crystal  space group  case  theory  work function Φ [eV]
ScO5  Cmcm  (010) surface plane  ML-r2SCAN+rVV10  6.1
YPd5Al2  I4/mmm  (211) surface plane  ML-r2SCAN meta-GGA  4.1
FeSc3Os4  P4/mmm  (111) surface plane  ML-r2SCAN meta-GGA  4.0
TiNbB3  Cmcm  (010) surface plane  ML-r2SCAN meta-GGA  4.1
Sc2Fe3Co  P1  (012) surface plane  ML-r2SCAN meta-GGA  3.5
La2Rh6P  Fm-3m  (110) surface plane  ML-r2SCAN meta-GGA  3.7
CaTi7Ta8C16  P-1  (301) surface plane  ML-DFT (PBEsol)  3.6
Fe6IrRh2  I4/mmm  (114) surface plane  ML-r2SCAN meta-GGA  4.8